# Predictions of a model fitted to DFT

At the ML-r²SCAN level, barium copper sulfur fluoride [P4/nmm] shows a hole effective mass of 1.36 mₑ.
According to ML-r2SCAN+U, BaCaMn2O6 [P63/mmc] has a hole effective mass of 2.49 mₑ.
According to ML-r2SCAN+rVV10, NaInGa2H4Br4 [P-3] has a hole effective mass of 1.54 mₑ.
At the ML-r2SCAN+rVV10 level, KAgZrSeO2 [P21/m] shows a hole effective mass of 0.98 mₑ.
According to ML-r²SCAN, Na2NiH6 [Fm-3m] has a hole effective mass of 1.82 mₑ.
According to ML-r²SCAN, MgTeO4 [Pnc2] has a hole effective mass of 2.94 mₑ.
According to ML-r2SCAN+rVV10, Zn2InAsTe2 [Imm2] has a hole effective mass of 0.40 mₑ.
According to ML-r²SCAN, Mg2InVO6 [R3] has a hole effective mass of 2.96 mₑ.
At the ML-r²SCAN level, Mg2GeSiN4 [I-42m] shows a hole effective mass of 1.51 mₑ.
According to ML-r²SCAN, La2Ag2TeWO12 [P-1] has a hole effective mass of 5.5 mₑ.
According to ML-r2SCAN+rVV10, Cs2LiScAs2 [Ibam] has a hole effective mass of 0.89 mₑ.
At the ML-r2SCAN+U level, Ta3TiW2O10 [P-31m] shows a hole effective mass of 2.77 mₑ.